These calculated values have been blurred a little, so none is exact

Q: What does approximate HSE06 give for one N atom in place of a host O atom and the H_i defect on neighbouring sites in HfSiO4 (space group I41/amd) (remark: N_O–H_i(+6) may not be converged; the host may rearrange around N_O–H_i(+6))?
A: The +6/+2 level below the conduction band minimum is 7.51 eV.

Task: estimate the approximate HSE06 result for Al on Si moving with a neighbouring V_Si [-1] in 3C-SiC (remark: The program warned of excitonic_instability at the lowest form or on the highest hop, so an electronic state may not be the lowest; At the highest saddle the closed shell isn't the lowest electronic state; If the spin changes on the way, to 2 unpaired electrons, the barrier in r2SCAN could be as low as 4.79 eV; If the spin changes on the way, to 2 unpaired electrons, the barrier in HSE06 could be as low as 5.42 eV).
Answer: migration barrier (in all three dimensions) 6.22 eV

Task: estimate the approximate HSE06 result for the Al vacancy beside N at an O site in θ-Al2O3 (remark: N_O–v_Al(-4) may not be converged; N_O–v_Al can rearrange into a lower defect; v_Al(-3) may not be converged).
Answer: binding energy for N_O(-1) + v_Al(-3) → N_O–v_Al(-4) -1.15 eV

Q: What does approximate HSE06 give for Ti occupying one In site paired with a single N atom replacing O at nearest-neighbour distance in bixbyite In2O3 (remark: N_O–Ti_In(+5) may not be converged; N_O(+5) may not be converged)?
A: The binding energy (Fermi level at the host's own trapped hole's level) is -1.37 eV.

Task: estimate the approximate HSE06 result for a complex of Mg replacing a Zn atom and the Zn vacancy in wurtzite ZnO (space group P63mc).
Answer: pair binding energy at total charge -2 0.29 eV

Q: What does approximate r2SCAN give for interstitial Ni diffusion in Sc2O3 (space group Ia-3) (bixbyite, charge 0)?
A: The migration energy (in all three dimensions) is 0.71 eV.

Q: What does approximate HSE06 give for one P atom in place of a host In atom adjacent to the In vacancy in zinc-blende InP (remark: P_In–v_In(+1) can rearrange into a lower defect; P_In–v_In can rearrange into a lower defect; v_In(0) can rearrange into a lower defect; the host may rearrange around v_In(0); v_In can rearrange into a lower defect)?
A: The equilibrium binding energy at the valence band's top is 0.34 eV.

Q: What does approximate HSE06 give for the 1NN complex of the N_O substitutional defect with a single F atom replacing O in rhombohedral LaAlO3 (space group R-3c)?
A: The ε(+1/0) referenced to the valence band edge is 1.59 eV.

Task: estimate the approximate HSE06 result for the In_Sn substitutional defect with In occupying one Sn site as its nearest neighbour in rutile SnO2 (space group P42/mnm).
Answer: binding energy (attraction positive) for In_Sn(-1) + In_Sn(0) → In_Sn–In_Sn(-1) 0.46 eV

Q: What does approximate r²SCAN give for migration of the vanadium interstitial in monoclinic Ga<sub>2</sub>O<sub>3</sub> (space group C2/m, monoclinic) (β-phase, triply positive, unpaired electrons: 2) (remark: In r2SCAN a form with the displaced host atom further from the guest, or the host further rearranged, lies up to 0.2 eV below the lowest compact form)?
A: The migration energy barrier along the [0 0 1] direction is 0.65 eV.

Q: What does approximate HSE06 give for Ni_i [+2] in CaF2 (space group Fm-3m) (fluorite-type, unpaired electrons: 2)?
A: The kinetic barrier to long-range diffusion (in all three dimensions) is 2.24 eV.

Task: estimate the approximate HSE06 result for the Cu_Ga-In_Ga pair in zinc-blende GaAs (space group F-43m).
Answer: binding energy of the 0 complex 0.06 eV